A fitted model's guesses for possibly hypothetical materials (not simulated directly):

With ML-r²SCAN, we obtain for CaLaY7AlNiIr in No. 38 a formation energy per atom of -0.30 eV atom⁻¹.
With ML-r²SCAN, we obtain for AcPd5 in P6/mmm a formation energy per atom of -0.58 eV atom⁻¹.
Calculations on Pnma Co2Si (100) on top of R-3m MgCN2 (01-12) with ML-r2SCAN+rVV10 with HSE06 band edges (remark: this method failed a lab check) yield an Ec − EF at the interface of 2.40 eV.
Calculations on an InGaP (75% In)/InAlAs (50% In) heterostructure on a (001) InP substrate with ML-HSE06+SOC (remark: this method failed a lab check) yield a conduction band step from In0.75Ga0.25P to In0.5Al0.5As of 0.17 eV.
Calculations on a GaAsSb (6.25% Sb)/GaAs heterostructure on a (001) GaAs substrate with ML-HSE06+SOC (remark: this method failed a lab check) yield a conduction band step from GaAs0.9375Sb0.0625 to GaAs of 0.05 eV.
Calculations on a PbTiO3/Ba0.5Pb0.5TiO3 heterostructure on a (001) KSbO3 substrate with an ML model of a dielectric-dependent hybrid+SOC (remark: this method failed a lab check) yield a valence band step from Ba0.5Pb0.5TiO3 to PbTiO3 of 0.24 eV.
With ML-r2SCAN+rVV10 with HSE06 band edges, we obtain for Ir (111) bonded to rock salt-structured KBr (110) an Ec − EF at the interface of 2.78 eV.
With ML-r²SCAN, we obtain for LiGaP4O12 in No. 12 (calculated at 300 K) a kL (no isotope scattering) of 2.15 W/m·K.
Calculations on PbCdCoO4 in No. 74 with ML-r2SCAN+U yield an effective mass of electrons of 0.237 m₀.
With ML-r2SCAN with HSE06 band edges, we obtain for the YB12/Cd2SeTe (001) interface (remark: this method failed a lab check) an Ec − EF at the interface of -0.05 eV.
Calculations on Nb5Al2(01-12) in No. 166 with ML-r²SCAN yield a surface energy σ of 2.29 J/m2.
Calculations on ZnTe/In0.25Al0.75As0.125Sb0.875 on In0.375Al0.625As(001) with ML-HSE06+SOC (remark: this method failed a lab check) yield a conduction band step from ZnTe to In0.25Al0.75As0.125Sb0.875 of -0.49 eV.